A fitted model's guesses for possibly hypothetical materials:

Y3CuZn2Si3 (Cmcm, orthorhombic), (0 1 0) surface by ML-DFT-LDA → electron work function 3.34 eV
HfH2(101) on V2B3(111) by ML-r2SCAN+rVV10 (remark: this method failed a lab check) → ideal work of separation 3.36 J/m²
amorphous Si74Ti17Al9 oxynitride with 20% N by ML-r2SCAN meta-GGA (remark: a learned potential made the glass) → energy of formation -2.52 eV atom⁻¹
Sc2S3 (Fddd, orthorhombic), H_i by ML-r2SCAN with HSE06 band edges (remark: further charges may be stable) → charge-state transition level (+/0) referenced to the VBM 1.95 eV
ordered MgAs0.5P0.5 (P212121, orthorhombic) by ML-r2SCAN+rVV10 → shear modulus G 31.1 GPa
Cs2Y6Sc9N3O19 (P63, hexagonal), (10-10) surface, from the bulk band edges by ML-r2SCAN meta-GGA → ionization potential (IP) 3.94 eV
Zr15TaO32 (P1, triclinic) by ML-r2SCAN meta-GGA → valence-band hole effective mass 14.1 mₑ
bilayer VOCl2 by ML-r2SCAN+rVV10 (remark: this method failed a lab check) → W_sep 0.215 J/m²